Output of a DFT surrogate for materials that may not exist:

formula & space group & system & functional & remark & result \\
\hline
WS2I2 (2L) & - & - & ML-r2SCAN+rVV10 & this method failed a lab check & separation energy per unit area 0.240 J/m2 \\
La3AuAl3Ge2 & P-62m & - & ML-r²SCAN & - & intraband plasma frequency 2.79 eV \\
Ca2BiF2 & I4/mmm, tetragonal & (114) face & ML-r²SCAN & - & work function 3.36 eV \\
Sr2GdV3O11 & P-1, triclinic & strontium-on-gadolinium antisite (Sr(Gd)), in the growth that favours it most & ML-r2SCAN with HSE06 band edges & further charges may be stable & defect formation energy E^f for a mid-gap Fermi level 0.77 eV \\
Y2Ti2I5O2F5 & P-6m2, hexagonal & interstitial hydrogen atom (H(i)) & ML-HSE06 & further charges may be stable & (+1/0) thermodynamic transition level above the valence band edge 1.03 eV \\
MgS & P6422, hexagonal & (10-13) face & ML-r2SCAN+rVV10 & - & ionisation energy 6.09 eV \\
orthorhombic CaTiO3(001) with a cubic RbHgF3(110) overlayer & - & - & ML-r2SCAN+rVV10 & this method failed a lab check & work of separation per unit area 1.68 J/m2 \\
amorphous In66Nb34 oxide & - & - & ML-r2SCAN+rVV10 & a learned potential made the glass & Young's modulus 96 GPa \\
BaNi2P2 & P3221, trigonal & - & ML-r²SCAN & - & ΔHf -0.84 eV atom⁻¹ \\
rhombohedral SmSI(0001) with a cubic MgAg(110) overlayer & - & - & ML-r2SCAN+rVV10 & this method failed a lab check & work of separation per unit area 0.23 J/m2 \\
SbZrS4 (2L) & - & - & ML-r2SCAN+rVV10 & this method failed a lab check & separation energy per unit area 0.290 J/m2 \\
CaCu2F6 & I4/mmm, tetragonal & - & ML-GGA-PBEsol & - & bulk modulus B0 89 GPa \\
CsNa2VO4 & I-42m, tetragonal & - & ML-r²SCAN & - & electron effective mass m* 2.65 m0 \\
Y2PtO & R-3m & (01-18) surface & ML-r²SCAN & - & work function 2.89 eV \\
film of pyrite-type PdAs2(110) on proustite Ag3AsS3(11-20) & - & - & ML-r2SCAN+rVV10 with HSE06 band edges & this method failed a lab check & Ec − EF at the interface 1.27 eV \\
hexagonal CaP(10-10) with a hexagonal WS2(0001) overlayer & - & - & ML-r2SCAN+rVV10 & this method failed a lab check & work of separation per unit area 0.64 J/m2 \\
Pd3Fe & Pm-3m, cubic & neutral vacancy on the palladium sublattice (V(Pd)), Pd-rich & ML-r²SCAN & - & E_f 1.42 eV \\
Rh2Sn/4H-SiC(000-1) metal-semiconductor junction & - & - & ML-r2SCAN with HSE06 band edges & this method failed a lab check & Ec − EF at the interface 1.13 eV \\
film of orthorhombic BaPd(010) on SiO2(100) (P41212) & - & - & ML-r2SCAN+rVV10 with HSE06 band edges & this method failed a lab check & Ec − EF at the interface 2.39 eV \\
Hf2N & R-3m, rhombohedral & - & ML-r²SCAN & - & predicted band gap Eg 0.00 eV \\
CaMg3Ta2InN7 & P1, triclinic & - & ML-r²SCAN & without LO-TO splitting & highest-frequency Γ mode without LO–TO splitting 816 1/cm \\
PdSbO4 & Cmmm, orthorhombic & (201) face & ML-r²SCAN & - & γ_surf 0.79 J/m2 \\
Mg2Ni3O9 & P21 & - & ML-PBEsol+U & - & total (electronic + ionic) dielectric constant 12.6 \\
Mg2ZnO3 & Cmc21, orthorhombic & substitutional aluminum impurity at the zinc site (Al(Zn)) & ML-DD-RSH-CAM & further charges may be stable & (+1/0) thermodynamic transition level above the valence band edge 6.15 eV \\
LuTaSi4Ir2Pt2 & Cmmm & - & ML-GGA-PBEsol & - & electron-phonon resistivity at 300 K 39.5 uOhm cm \\
melt-quenched amorphous Bi15.8Ti14Nb5.3O64.9 & - & - & ML-r²SCAN & a learned potential made the glass & ε(0) 30.3 \\
Pb3Bi2S6 & R-3m, rhombohedral & - & ML-r2SCAN+rVV10 & - & ΔHf -0.56 eV atom⁻¹ \\
TaVSi3Pd8 & Pnma & - & ML-r²SCAN & - & intraband plasma frequency 2.05 eV \\
melt-quenched amorphous Ge21.3Ba18.1O60.6 & - & - & ML-r2SCAN+rVV10 & a learned potential made the glass & density 4.94 g/cm^3 \\
cubic K2Pt(111) on a trigonal SiO2(01-11) substrate & - & - & ML-r2SCAN+rVV10 with HSE06 band edges & - & valence band lineup (film measured from the substrate) 6.02 eV \\
NbV2Al & P4/mmm, tetragonal & (103) face & an ML model of the study of adsorption in HSE06 (starting from r2SCAN+rVV10's structures) & - & HSE06 adsorption energy of O -2.68 eV \\
TiZr on amorphous SiO2 & - & - & ML-r²SCAN & a learned potential made the glass & unrelaxed work of separation 3.38 J/m2 \\